# Values estimated by a neural network for real and hypothetical materials

| Compound | Symmetry | Theory | Im ε_inter at ħω = 2 eV |
|---|---|---|---|
| LaY5Mg6Ge3Mo2 | P31m | ML-DFT (r2SCAN) | 21.1 |
| YSc4Ru3 | P6_3/mmc | ML-DFT (r2SCAN) | 20.4 |
| Li16InGa3Pt4 | P6/mmm | ML-DFT (r2SCAN) | 9.2 |
| Mn2CuSiSe | Ima2 | ML-DFT (r2SCAN) | 16.6 |
| Sr3Zn4Cu6Au6 | P-31m | ML-DFT (r2SCAN) | 10.3 |
| HfIn3 | I4/mmm | ML-DFT (r2SCAN) | 35.4 |
| NiAuCu2 | I4/mmm | ML-DFT (r2SCAN) | 18.6 |
| Pt2GaGe | P21/m | ML-DFT (r2SCAN) | 18.0 |